Values estimated by a neural network for known or invented materials

ML-r2SCAN meta-GGA run on tetragonal SiPd2Cu (space group P4/mmm, no. 123), neutral Cu vacancy, Cu-rich conditions finished: defect formation enthalpy ΔHf = 0.36 eV
ML-r2SCAN meta-GGA run on monoclinic Co7Ir3 (space group C2/m, no. 12), neutral Ir vacancy, Ir-rich conditions finished: defect formation enthalpy ΔHf = 1.64 eV